Task: estimate the ML-r²SCAN+rVV10 result for monolayer BiOBr on NiAl(110).
Answer: unrelaxed work of adhesion 0.28 J/m^2

Task: estimate the ML-r²SCAN+rVV10 result for single-layer Sb2Te3/Mg(10-10).
Answer: unrelaxed work of adhesion 0.82 J/m^2

Q: What does ML-r²SCAN+rVV10 give for single-layer WSSe (S side down)/Al(110)?
A: The unrelaxed work of adhesion is 0.59 J/m^2.

Task: estimate the ML-r²SCAN+rVV10 result for monolayer BiOI on IrO2(110).
Answer: unrelaxed work of adhesion 0.72 J/m^2

Q: What does ML-r²SCAN+rVV10 give for single-layer PtSe2/Cu3Au(111)?
A: The unrelaxed work of adhesion is 1.06 J/m^2.

Task: estimate the ML-r²SCAN+rVV10 result for single-layer α-In2Se3 (octahedral In down)/Mo(110).
Answer: unrelaxed work of adhesion 5.16 J/m^2

Task: estimate the ML-r²SCAN+rVV10 result for single-layer InSe/Ru(11-20).
Answer: unrelaxed work of adhesion 4.27 J/m^2

Task: estimate the ML-r²SCAN+rVV10 result for monolayer SnS2 on Zn(10-10).
Answer: unrelaxed work of adhesion 0.54 J/m^2

Task: estimate the ML-r²SCAN+rVV10 result for single-layer GeSe/Cd(10-10).
Answer: unrelaxed work of adhesion 0.55 J/m^2

Task: estimate the ML-r²SCAN+rVV10 result for single-layer MoSi2N4/VN(100).
Answer: unrelaxed work of adhesion 0.44 J/m^2

Task: estimate the ML-r²SCAN+rVV10 result for single-layer SnO/Ir(111).
Answer: unrelaxed work of adhesion 2.23 J/m^2

Task: estimate the ML-r²SCAN+rVV10 result for monolayer WSi2N4 on Ga(010).
Answer: unrelaxed work of adhesion 0.26 J/m^2

Task: estimate the ML-r²SCAN+rVV10 result for monolayer ZrS2 on ZrSiSe.
Answer: unrelaxed work of adhesion 0.26 J/m^2

Q: What does ML-r²SCAN+rVV10 give for single-layer MoSSe (Se side down)/Cd(0001)?
A: The unrelaxed work of adhesion is 0.46 J/m^2.

Task: estimate the ML-r²SCAN+rVV10 result for monolayer PtTe2 on Zn(0001).
Answer: unrelaxed work of adhesion 0.58 J/m^2

Task: estimate the ML-r²SCAN+rVV10 result for single-layer phosphorene/VSe2.
Answer: unrelaxed work of adhesion 0.32 J/m^2

Task: estimate the ML-r²SCAN+rVV10 result for single-layer GaS/Zn(10-10).
Answer: unrelaxed work of adhesion 0.31 J/m^2

Task: estimate the ML-r²SCAN+rVV10 result for single-layer PtSe2/Zr(0001).
Answer: unrelaxed work of adhesion 3.23 J/m^2

Task: estimate the ML-r²SCAN+rVV10 result for single-layer SnO/Cu(100).
Answer: unrelaxed work of adhesion 1.24 J/m^2

Q: What does ML-r²SCAN+rVV10 give for single-layer WSe2/Ni(100)?
A: The unrelaxed work of adhesion is 1.25 J/m^2.

Q: What does ML-r²SCAN+rVV10 give for single-layer Bi2Te3/NiAl(110)?
A: The unrelaxed work of adhesion is 1.00 J/m^2.

Task: estimate the ML-r²SCAN+rVV10 result for single-layer PdSe2/Pt(111).
Answer: unrelaxed work of adhesion 1.78 J/m^2

Q: What does ML-r²SCAN+rVV10 give for monolayer PtSe2 on Al(100)?
A: The unrelaxed work of adhesion is 0.62 J/m^2.

Q: What does ML-r²SCAN+rVV10 give for single-layer HfSe2/WSi2(110)?
A: The unrelaxed work of adhesion is 0.77 J/m^2.